Surrogate-model predictions

[surrogate r²SCAN+rVV10] P63/mmc ScTe(10-11) on P-6m2 NbN(10-12): W_sep = 2.39 J/m²
[surrogate r²SCAN+rVV10] CdTe(110) on BAsO4(100): W_sep = 0.4 J/m²
[surrogate r²SCAN+rVV10] NbTe4(110) on Ca3PN(110) (remark: this method failed a lab check: work of separation): W_sep = 0.79 J/m²
[surrogate r²SCAN+rVV10] P63mc CdSe(11-20) on Pca21 ZrO2(110): W_sep = 0.72 J/m²
[surrogate r²SCAN+rVV10] Cr5B3(112) on NiAl(110): W_sep = 4.14 J/m²
[surrogate r²SCAN+rVV10] Ni3B(011) on NbP(103): W_sep = 3.88 J/m²
[surrogate r²SCAN+rVV10] hexagonal Co(10-10) on BaZnF4(110) (remark: this method failed a lab check: work of separation): W_sep = 0.86 J/m²
[surrogate r²SCAN+rVV10] P4/nmm TaMoN(001) on P4/nmm LiOH(001) (remark: this method failed a lab check: work of separation): W_sep = 0.62 J/m²
[surrogate r²SCAN+rVV10] ZrC(100) on CaWO4(001) (remark: this method failed a lab check: work of separation): W_sep = 0.72 J/m²
[surrogate r²SCAN+rVV10] bcc W(110) on Ga2AsP(100) [zincblende (110)] (remark: this method failed a lab check: work of separation): W_sep = 3.02 J/m²
[surrogate r²SCAN+rVV10] TaGe2(0001) on hexagonal La(0001): W_sep = 2.78 J/m²
[surrogate r²SCAN+rVV10] Cs2P3(001) on ZnWO4(010): W_sep = 0.32 J/m²